Surrogate-model predictions

{"formula": "P-3m1 PtTe2(0001) on F-43m BeSe(111)A", "xc": "estimated r²SCAN+rVV10", "remark": "this method failed a lab check: work of separation", "interfacial work of separation [J/m2]": 0.36}
{"formula": "I-42d SiO2(110) on P-3m1 BaMg2P2(0001)", "xc": "estimated r²SCAN+rVV10", "interfacial work of separation [J/m2]": 1.88}
{"formula": "Fm-3m K2O(110) on P42/ncm AuI(001)", "xc": "estimated r²SCAN+rVV10", "interfacial work of separation [J/m2]": 0.49}
{"formula": "cubic CdS(110)/LiI(100) interface", "xc": "estimated r²SCAN+rVV10", "interfacial work of separation [J/m2]": 0.29}
{"formula": "V5Si3(101)/Zn(10-10) interface", "xc": "estimated r²SCAN+rVV10", "interfacial work of separation [J/m2]": 2.9}
{"formula": "I4/mmm TiAl3(112) on Fd-3m PrMg2(110)", "xc": "estimated r²SCAN+rVV10", "interfacial work of separation [J/m2]": 2.2}
{"formula": "BaSnO3(100)/CaH2(011) interface", "xc": "estimated r²SCAN+rVV10", "interfacial work of separation [J/m2]": 1.49}
{"formula": "P63/mmc AlTi4N3(0001) on R-3m Bi2Se3(0001)", "xc": "estimated r²SCAN+rVV10", "remark": "this method failed a lab check: work of separation", "interfacial work of separation [J/m2]": 3.08}
{"formula": "LuRh2(100)/LaBO3(101) interface", "xc": "estimated r²SCAN+rVV10", "remark": "this method failed a lab check: work of separation", "interfacial work of separation [J/m2]": 1.84}
{"formula": "LuRh2(110)/HfSi(001) interface", "xc": "estimated r²SCAN+rVV10", "interfacial work of separation [J/m2]": 3.9}
{"formula": "Pm-3n V3Sb(111) on Fm-3m Cs2PtCl6(111)", "xc": "estimated r²SCAN+rVV10", "remark": "this method failed a lab check: work of separation", "interfacial work of separation [J/m2]": 1.56}
{"formula": "Pm-3m YbPd(110) on R-3c AlF3(10-14)", "xc": "estimated r²SCAN+rVV10", "remark": "this method failed a lab check: work of separation", "interfacial work of separation [J/m2]": 1.48}
{"formula": "Ti2N(110)/SrZnF4(112) interface", "xc": "estimated r²SCAN+rVV10", "remark": "this method failed a lab check: work of separation", "interfacial work of separation [J/m2]": 2.25}
{"formula": "CuZn(110) on MoO2(100) (tugarinovite structure)", "xc": "estimated r²SCAN+rVV10", "remark": "this method has passed no lab check, and failed one on pairs that react", "interfacial work of separation [J/m2]": 1.39}
{"formula": "LaSe(100)/SrGa4(112) interface", "xc": "estimated r²SCAN+rVV10", "interfacial work of separation [J/m2]": 1.3}
{"formula": "CaCO3(10−14) (calcite type)–La(111) interface", "xc": "estimated r²SCAN+rVV10", "remark": "this method failed a lab check: a work of adhesion's change between two substrates", "interfacial work of separation [J/m2]": 0.84}